an ML model of a dielectric-dependent hybrid + spin-orbit coupling predicts that the NaTaxNb1−xO3 (x = 0.25)/CaxPb1−xSnO3 (x = 0.5) interface, (001) orientation, at the in-plane lattice constant of SrTiO3 (remark: this method failed a lab check) has a band offset VBM(NaTa0.25Nb0.75O3) − VBM(Ca0.5Pb0.5SnO3) of -1.0 eV.